Surrogate-model predictions

When Mn on Ga's site next to Mo on Ga's site in β-Ga2O3 (C2/m) is calculated with ML-HSE06 hybrid DFT (remark: shallow levels aren't counted), the (2+/+) defect level below the bottom of the conduction band is 2.24 eV.

We ran ML-predicted HSE06 hybrid DFT on the W-C pair (W_{Hf}–C_{i}) in monoclinic ordered Hf0.5Zr0.5O2 (Pc) (chemically ordered alloy) (remark: shallow levels aren't counted) and found that its (-/2-) defect level below the bottom of the conduction band is 1.42 eV.

We ran surrogate HSE06 hybrid DFT on La on C's site next to a vacancy of C in C (Fd-3m) (remark: shallow levels aren't counted) and found that its (+/0) defect level below the bottom of the conduction band is 3.58 eV.

When the Be-Se pair (Be_{Al}–Se_{N}) in w-AlN is calculated with ML-estimated HSE06 hybrid DFT (remark: shallow levels aren't counted), the (2+/0) defect level below the bottom of the conduction band is 4.88 eV.

When Se on Si's site next to interstitial Cu in diamond cubic Si (Fd-3m) is calculated with ML-predicted HSE06 hybrid DFT (remark: shallow levels aren't counted), the (2+/+) defect level below the bottom of the conduction band is 1.03 eV.

When the Be-C pair (Be_{Sn}–C_{O}) in rutile SnO2 is calculated with estimated HSE06 hybrid DFT (remark: shallow levels aren't counted), the (2+/0) defect level below the bottom of the conduction band is 0.31 eV.

When the B-Cr pair (B_{Zr}–Cr_{i}) in zircon-type ZrSiO4 is calculated with ML-estimated HSE06 hybrid DFT (remark: shallow levels aren't counted), the (2+/+) defect level below the bottom of the conduction band is 4.11 eV.

When W on Zr's site next to interstitial Co in monoclinic ZrO2 (P21/c) is calculated with ML-estimated HSE06 hybrid DFT (remark: shallow levels aren't counted), the (2-/3-) defect level below the bottom of the conduction band is 0.11 eV.

When the As-Cd pair (As_{Mg}–Cd_{Mg}) in rock-salt MgO is calculated with ML-predicted HSE06 hybrid DFT (remark: shallow levels aren't counted), the (3+/2+) defect level below the bottom of the conduction band is 4.44 eV.

We ran ML-predicted HSE06 hybrid DFT on the Ca-Cl pair (Ca_{Si}–Cl_{O}) in orthorhombic Si2N2O (Cmc2_1) (remark: shallow levels aren't counted) and found that its (-/3-) defect level below the bottom of the conduction band is 0.73 eV.

When F on O's site next to P on Hf's site in monoclinic HfO2 (P21/c) is calculated with ML-HSE06 hybrid DFT (remark: shallow levels aren't counted), the (2+/0) defect level below the bottom of the conduction band is 1.82 eV.

We ran estimated HSE06 hybrid DFT on the Sn-Zr pair (Sn_{Si}–Zr_{Si}) in β-Si3N4 (remark: shallow levels aren't counted) and found that its (0/2-) defect level below the bottom of the conduction band is 1.79 eV.

We ran ML-estimated HSE06 hybrid DFT on S on Si's site next to S on Si's site in 4H-SiC (P63mc) (remark: shallow levels aren't counted) and found that its (4+/3+) defect level below the bottom of the conduction band is 2.58 eV.

When the Na-Co pair (Na_{Ga}–Co_{i}) in zinc-blende GaAs (F-43m) is calculated with ML-predicted HSE06 hybrid DFT (remark: shallow levels aren't counted), the (0/-) defect level below the bottom of the conduction band is 1.25 eV.

We ran surrogate HSE06 hybrid DFT on the C-Fe pair (C_{O}–Fe_{Y}) in cubic Y2O3 (Ia-3) (remark: shallow levels aren't counted) and found that its (0/-) defect level below the bottom of the conduction band is 1.77 eV.

When the Y-Ga pair (Y_{Ga}–Ga_{i}) in wurtzite GaN (P6_3mc) is calculated with ML-predicted HSE06 hybrid DFT (remark: shallow levels aren't counted), the (3+/+) defect level below the bottom of the conduction band is 0.88 eV.

When the Sn-N pair (Sn_{Ca}–N_{i}) in cubic CaF2 is calculated with surrogate HSE06 hybrid DFT (remark: shallow levels aren't counted), the (2-/3-) defect level below the bottom of the conduction band is 0.6 eV.